# Output of a DFT surrogate

ML-r²SCAN run on amorphous Si86Mg14 oxide (remark: a learned potential made the glass) finished: estimated band gap including tail states = 4.68 eV
ML-r²SCAN run on amorphous germanium tantalum yttrium oxide (Ta/(Ge+Ta+Y) = 0.29, Y/(Ge+Ta+Y) = 0.15) (remark: a learned potential made the glass) finished: estimated band gap including tail states = 3.85 eV
ML-HSE06 run on amorphous SiSrLaON (24 at.% Si, 11.6 at.% Sr, 5.8 at.% La, 39.3 at.% O and 19.3 at.% N) (remark: a learned potential made the glass) finished: estimated band gap including tail states = 4.15 eV
ML-HSE06 run on amorphous aluminum silicon tantalum oxide (Si/(Al+Si+Ta) = 0.31, Ta/(Al+Si+Ta) = 0.05) (remark: a learned potential made the glass) finished: estimated band gap including tail states = 5.43 eV
ML-r2SCAN+D3 run on amorphous Ge–Sb–S (7 at.% Ge, 5 at.% Sb and 88 at.% S) (remark: a learned potential made the glass) finished: estimated band gap excluding tail states = 2.22 eV
ML-HSE06 run on amorphous SiAlScON (24.6 at.% Si, 10.8 at.% Al, 3.1 at.% Sc, 45 at.% O and 16.6 at.% N) (remark: a learned potential made the glass) finished: estimated band gap including tail states = 4.39 eV
ML-HSE06 run on amorphous aluminum magnesium oxide (Mg/(Al+Mg) = 0.08) (remark: a learned potential made the glass) finished: estimated band gap including tail states = 5.11 eV
ML-r²SCAN run on amorphous silicon strontium tantalum oxide (Sr/(Si+Sr+Ta) = 0.43, Ta/(Si+Sr+Ta) = 0.11) (remark: a learned potential made the glass) finished: estimated band gap including tail states = 4.21 eV
ML-r²SCAN run on amorphous strontium magnesium silicon oxide (Mg/(Sr+Mg+Si) = 0.34, Si/(Sr+Mg+Si) = 0.22) (remark: a learned potential made the glass) finished: estimated band gap including tail states = 3.71 eV
ML-r²SCAN run on amorphous silicon yttrium magnesium oxide (Y/(Si+Y+Mg) = 0.15, Mg/(Si+Y+Mg) = 0.09) (remark: a learned potential made the glass) finished: estimated band gap including tail states = 4.72 eV
ML-HSE06 run on amorphous lanthanum strontium titanium zinc oxide (Sr/(La+Sr+Ti+Zn) = 0.32, Ti/(La+Sr+Ti+Zn) = 0.1, Zn/(La+Sr+Ti+Zn) = 0.06) (remark: a learned potential made the glass) finished: estimated band gap including tail states = 4.47 eV
ML-HSE06 run on amorphous Ge–As–S (61 at.% Ge, 15 at.% As and 24 at.% S) (remark: a learned potential made the glass) finished: estimated band gap excluding tail states = 1.58 eV
ML-r²SCAN run on amorphous SiLaON (25.9 at.% Si, 12.8 at.% La, 41.7 at.% O and 19.6 at.% N) (remark: a learned potential made the glass) finished: estimated band gap including tail states = 3.32 eV
ML-r²SCAN run on amorphous silicon calcium aluminum titanium oxide (Ca/(Si+Ca+Al+Ti) = 0.34, Al/(Si+Ca+Al+Ti) = 0.18, Ti/(Si+Ca+Al+Ti) = 0.07) (remark: a learned potential made the glass) finished: estimated band gap including tail states = 3.57 eV
ML-HSE06 run on amorphous aluminum silicon titanium oxide (Si/(Al+Si+Ti) = 0.19, Ti/(Al+Si+Ti) = 0.13) (remark: a learned potential made the glass) finished: estimated band gap including tail states = 4.50 eV
ML-HSE06 run on amorphous Mg64Te17Al15Ta4 oxide (remark: a learned potential made the glass) finished: estimated band gap including tail states = 4.33 eV
ML-HSE06 run on amorphous silicon lanthanum oxide (La/(Si+La) = 0.09) (remark: a learned potential made the glass) finished: estimated band gap including tail states = 6.06 eV
ML-HSE06 run on amorphous Si69Ta23Y8 oxide (remark: a learned potential made the glass) finished: estimated band gap including tail states = 5.24 eV
ML-r²SCAN run on amorphous aluminum tantalum silicon oxide (Ta/(Al+Ta+Si) = 0.28, Si/(Al+Ta+Si) = 0.27) (remark: a learned potential made the glass) finished: estimated band gap including tail states = 3.80 eV
ML-r²SCAN run on amorphous SiTaON (33.4 at.% Si, 1.8 at.% Ta, 51.8 at.% O and 13 at.% N) (remark: a learned potential made the glass) finished: estimated band gap including tail states = 2.99 eV
ML-HSE06 run on amorphous silicon scandium strontium oxide (Sc/(Si+Sc+Sr) = 0.38, Sr/(Si+Sc+Sr) = 0.15) (remark: a learned potential made the glass) finished: estimated band gap including tail states = 5.58 eV
ML-HSE06 run on amorphous gallium aluminum strontium oxide (Al/(Ga+Al+Sr) = 0.38, Sr/(Ga+Al+Sr) = 0.06) (remark: a learned potential made the glass) finished: estimated band gap including tail states = 4.47 eV
ML-r²SCAN run on amorphous Si62Al31Y7 oxynitride with 22% N (remark: a learned potential made the glass) finished: estimated band gap including tail states = 3.73 eV
ML-r²SCAN run on amorphous Si41Mg40Al19 oxide (remark: a learned potential made the glass) finished: estimated band gap including tail states = 4.22 eV
ML-HSE06 run on amorphous Fe45Si45La10 oxide (remark: a learned potential made the glass) finished: estimated band gap including tail states = 4.61 eV
ML-HSE06 run on amorphous SiMgON (33.9 at.% Si, 3.4 at.% Mg, 45.8 at.% O and 16.9 at.% N) (remark: a learned potential made the glass) finished: estimated band gap including tail states = 4.70 eV
ML-HSE06 run on amorphous silicon strontium yttrium oxide (Sr/(Si+Sr+Y) = 0.38, Y/(Si+Sr+Y) = 0.21) (remark: a learned potential made the glass) finished: estimated band gap including tail states = 5.29 eV
ML-HSE06 run on amorphous silicon titanium oxide (Si₀.₆₆Ti₀.₃₄O₂) (remark: a learned potential made the glass) finished: estimated band gap including tail states = 4.75 eV
ML-r²SCAN run on amorphous Si53La47 oxynitride with 21% N (remark: a learned potential made the glass) finished: estimated band gap including tail states = 3.46 eV
ML-r2SCAN+D3 run on amorphous Si15Ga19Ge11Se45S10 (remark: a learned potential made the glass) finished: estimated band gap excluding tail states = 1.92 eV
ML-r²SCAN run on amorphous silicon zinc oxide (Zn/(Si+Zn) = 0.3) (remark: a learned potential made the glass) finished: estimated band gap including tail states = 3.82 eV
ML-r²SCAN run on amorphous silicon lanthanum aluminum oxide (La/(Si+La+Al) = 0.28, Al/(Si+La+Al) = 0.24) (remark: a learned potential made the glass) finished: estimated band gap including tail states = 4.43 eV